Learned estimates of DFT results for real and hypothetical materials (not first-principles results):

Calculations on Rh_Al in orthorhombic Al4SnO7 (#31) with ML-DD-RSH-CAM (remark: further charges may be stable) yield a transition level above valence band (+1/0) of 1.7 eV.
Calculations on Pb(111) on KCl(001) (rock salt structure) with ML-r²SCAN+rVV10 (remark: this method failed a lab check) yield a work of separation of 0.2 J/m².
With ML-RPBE, we obtain for a (11-20) slab of trigonal Ba4Sr6Al2Cu3Pd10 (#156) an adsorption energy of C by RPBE of 3.2 eV.
Calculations on monoclinic AgGaSi2P4 (#7) with ML-r²SCAN+rVV10 yield a hole mass of 0.6 m_e.
With ML-r²SCAN+rVV10 with HSE06 band edges, we obtain for Bi (0001)/ZrO2-terminated BaZrO3 (001) (cubic perovskite structure) an electron barrier of 2.4 eV.
With ML-GW (G₀W₀@HSE06), we obtain for monoclinic ScMn2Zn2Cr7Se14S2 (#3) a predicted band gap of 1.5 eV.
With ML-r²SCAN+rVV10 with HSE06 band edges, we obtain for InOF (101) [Fddd]/InP (110) [F-43m] a valence offset (film less substrate) of -2.6 eV.
Calculations on Ba in dilute solid solution in platinum (Pt) with ML-r2SCAN yield a heat of solution from its element of 1.4 eV.
Calculations on LiAlSiTe4 (Pm) (temperature: 300) with ML-r2SCAN yield a mean lattice thermal conductivity with one isotope of each element at 300 K by the Boltzmann equation in r2SCAN of 4 W/(m K).
With ML-r2SCAN, we obtain for a (111) slab of orthorhombic Ni3Zn2Al8 (#65) a surface energy of 1.5 J/m2.
With ML-r2SCAN, we obtain for monoclinic La2Zn3In2 (#12) a predicted band gap of 0.0 eV.
With ML-r²SCAN+rVV10, we obtain for cubic Cs2Sr18Ga3Au7 (#212) a predicted band gap of 0.0 eV.
With ML-HSE06, we obtain for ZnFe2O4 (Imma) an electronic permittivity of 5.0.
With ML-r2SCAN, we obtain for CoPt deposited on a-HfO2 (remark: a learned potential made the glass) a unrelaxed work of separation of 1.8 J/m².
Calculations on K3AuO (100) [Pm-3m] grown on ZrS2 (0001) [P-3m1] with ML-r²SCAN+rVV10 (remark: this method failed a lab check) yield a work of separation of 0.7 J/m².
Calculations on hexagonal Zr5Al4Co15Sn9Sb3 (#193) with ML-r2SCAN yield a formation energy of -0.3 eV/atom.